ML estimates (not calculations):

When InPd2Sr (P63/mmc, #194) is calculated with ML-DFT (r2SCAN), the R_min at the reflectivity dip is 38 %.

We ran ML-r²SCAN+rVV10 on Ta4Nb2Se3O6 (R3m) and found that its R_min at the reflectivity dip is 32 %.

We ran ML-r²SCAN+rVV10 on GeMgY (Cmcm, #63) and found that its R_min at the reflectivity dip is 45 %.

When Ba3Li2Mg (P4/mmm, #123) is calculated with ML-DFT (r2SCAN), the R_min at the reflectivity dip is 36 %.

We ran ML-DFT (r2SCAN) on AlPd5Ta (P4/mmm, #123) and found that its R_min at the reflectivity dip is 55 %.

When Au6MnZn5 (P2/m, #10) is calculated with ML-DFT (r2SCAN), the R_min at the reflectivity dip is 63 %.

When In2La2PSi (P-6m2, #187) is calculated with ML-DFT (r2SCAN), the R_min at the reflectivity dip is 41 %.

We ran ML-DFT (r2SCAN) on CuIn8Sn7Sr6 (I-43m, #217) and found that its R_min at the reflectivity dip is 58 %.

When CuPd2Zn6 (P6/mmm, #191) is calculated with ML-DFT (r2SCAN), the R_min at the reflectivity dip is 47 %.

We ran ML-r²SCAN+rVV10 on GeLa5Te5 (C2/m, #12) and found that its R_min at the reflectivity dip is 26 %.

We ran ML-DFT (r2SCAN) on LaInBiO2 (I4mm) and found that its R_min at the reflectivity dip is 15 %.

When Ba4FeZn3 (Pmm2, #25) is calculated with ML-DFT (r2SCAN), the R_min at the reflectivity dip is 44 %.